Estimates for ideal, clean interfaces

Task: estimate the surrogate r²SCAN+rVV10 result for P63/mmc Tc(10-10) on P4132 Mo3Al2C(110).
Answer: work per unit area to separate the interface into two free surfaces 4.58 J/m^2

Q: What does surrogate r²SCAN+rVV10 give for Pm-3m TbHg(110) on Pnma Ca3SiO(001) (remark: this method failed a lab check: work of separation)?
A: The work per unit area to separate the interface into two free surfaces is 1.43 J/m^2.

Task: estimate the surrogate r²SCAN+rVV10 result for an InTe (100)/Sr$_3$As$_4$ (010) junction (remark: this method failed a lab check: work of separation).
Answer: work per unit area to separate the interface into two free surfaces 0.64 J/m^2

Q: What does surrogate r²SCAN+rVV10 give for a PtCoO$_2$ (0001)/Sr (10$\bar{1}$1) junction?
A: The work per unit area to separate the interface into two free surfaces is 4.61 J/m^2.

Task: estimate the surrogate r²SCAN+rVV10 result for Cmcm CrB(021) on Cmcm ZrSi(010).
Answer: work per unit area to separate the interface into two free surfaces 4.9 J/m^2

Q: What does surrogate r²SCAN+rVV10 give for a CuPN$_2$ (100)/Rb$_2$HgO$_2$ (110) junction?
A: The work per unit area to separate the interface into two free surfaces is 1.09 J/m^2.

Task: estimate the surrogate r²SCAN+rVV10 result for a BeO (0001)A/TcP$_3$ (100) junction.
Answer: work per unit area to separate the interface into two free surfaces 1.54 J/m^2

Task: estimate the surrogate r²SCAN+rVV10 result for a Cu (111)/NdGa$_2$ (10$\bar{1}$2) junction.
Answer: work per unit area to separate the interface into two free surfaces 2.4 J/m^2

Task: estimate the surrogate r²SCAN+rVV10 result for P6/mmm La10Si8O3(10-10) on P-6m2 ZrTe(10-11).
Answer: work per unit area to separate the interface into two free surfaces 1.78 J/m^2

Q: What does surrogate r²SCAN+rVV10 give for a MoB$_2$ (10$\bar{1}$1)/NdSe (100) junction?
A: The work per unit area to separate the interface into two free surfaces is 2.31 J/m^2.

Q: What does surrogate r²SCAN+rVV10 give for Pm-3m LaSn3(111) on Pm-3n Nb3Te(111)?
A: The work per unit area to separate the interface into two free surfaces is 2.56 J/m^2.

Task: estimate the surrogate r²SCAN+rVV10 result for I4/mcm Ni2B(101) on P-6m2 NbN(10-12).
Answer: work per unit area to separate the interface into two free surfaces 4 J/m^2

Task: estimate the surrogate r²SCAN+rVV10 result for a Si$_3$Ge (110) [diamond structure (100)]/SrSnO$_3$ (010) junction.
Answer: work per unit area to separate the interface into two free surfaces 2.72 J/m^2

Q: What does surrogate r²SCAN+rVV10 give for a SiTe$_2$ (0001)/Pt$_2$Si (100) junction?
A: The work per unit area to separate the interface into two free surfaces is 1.01 J/m^2.

Task: estimate the surrogate r²SCAN+rVV10 result for Fm-3m Mg2Ge(110) on F-43m GaP(110).
Answer: work per unit area to separate the interface into two free surfaces 1.09 J/m^2

Task: estimate the surrogate r²SCAN+rVV10 result for P213 PtAl(110) on P63/mmc Cr2AlC(0001).
Answer: work per unit area to separate the interface into two free surfaces 3.86 J/m^2

Task: estimate the surrogate r²SCAN+rVV10 result for a tetragonal ZrO$_2$ (101)/InSiTe$_3$ (0001) junction.
Answer: work per unit area to separate the interface into two free surfaces 0.35 J/m^2

Task: estimate the surrogate r²SCAN+rVV10 result for a TiS$_2$ (0001)/AgBr (100) junction.
Answer: work per unit area to separate the interface into two free surfaces 0.46 J/m^2

Task: estimate the surrogate r²SCAN+rVV10 result for a Cr$_5$B$_3$ (001)/Hf (0001) junction.
Answer: work per unit area to separate the interface into two free surfaces 5.22 J/m^2

Task: estimate the surrogate r²SCAN+rVV10 result for a Mg (0001)/Ti$_2$C (111) junction.
Answer: work per unit area to separate the interface into two free surfaces 2.98 J/m^2

Task: estimate the surrogate r²SCAN+rVV10 result for a Bi$_2$Al$_4$O$_9$ (010)/Si$_3$Ge (112) [diamond structure (110)] junction.
Answer: work per unit area to separate the interface into two free surfaces 1.39 J/m^2

Q: What does surrogate r²SCAN+rVV10 give for a Ti$_5$Al$_2$C$_3$ (0001)/Sc$_2$C (0001) junction?
A: The work per unit area to separate the interface into two free surfaces is 3.1 J/m^2.

Q: What does surrogate r²SCAN+rVV10 give for a Ho (0001)/BaMoO$_3$ (111) junction?
A: The work per unit area to separate the interface into two free surfaces is 3.16 J/m^2.

Q: What does surrogate r²SCAN+rVV10 give for a CuInTe$_2$ (110)/cubic GeTe (100) junction?
A: The work per unit area to separate the interface into two free surfaces is 0.48 J/m^2.

Q: What does surrogate r²SCAN+rVV10 give for a DyH$_2$ (110)/Sc$_2$S$_3$ (001) junction (remark: this method failed a lab check: work of separation)?
A: The work per unit area to separate the interface into two free surfaces is 1.39 J/m^2.

Q: What does surrogate r²SCAN+rVV10 give for Pbam PbZrO3(001) on Pnnm FeAs2(101)?
A: The work per unit area to separate the interface into two free surfaces is 1.19 J/m^2.

Q: What does surrogate r²SCAN+rVV10 give for a Ta$_2$GaC (0001)/La$_2$O$_2$S (0001) junction (remark: this method failed a lab check: work of separation)?
A: The work per unit area to separate the interface into two free surfaces is 1.69 J/m^2.

Task: estimate the surrogate r²SCAN+rVV10 result for a CuSbS$_2$ (100)/LiCl (100) junction.
Answer: work per unit area to separate the interface into two free surfaces 0.27 J/m^2

Task: estimate the surrogate r²SCAN+rVV10 result for a Ti$_2$C (100)/BaZrN$_2$ (001) junction (remark: this method failed a lab check: work of separation).
Answer: work per unit area to separate the interface into two free surfaces 1.52 J/m^2

Q: What does surrogate r²SCAN+rVV10 give for a PbTe (100)/BiOBr (001) junction?
A: The work per unit area to separate the interface into two free surfaces is 0.3 J/m^2.

Task: estimate the surrogate r²SCAN+rVV10 result for Pm-3m LaSn3(100) on I4/mmm In(101).
Answer: work per unit area to separate the interface into two free surfaces 1.27 J/m^2

Task: estimate the surrogate r²SCAN+rVV10 result for a MoSi$_2$ (001)/ThSiO$_4$ (100) junction (remark: this method failed a lab check: work of separation).
Answer: work per unit area to separate the interface into two free surfaces 1.63 J/m^2